Estimates for ideal, clean interfaces

Task: estimate the surrogate r2SCAN+rVV10 result for Fd-3m Ge(110) on I-42m Cu2CdGeSe4(103).
Answer: W_sep 1.2 J/m^2

Task: estimate the surrogate r2SCAN+rVV10 result for YH₂(111) [Fm3̄m]/ZrS₂(0001) [P3̄m1] (remark: this method failed a lab check: work of separation).
Answer: W_sep 1.79 J/m^2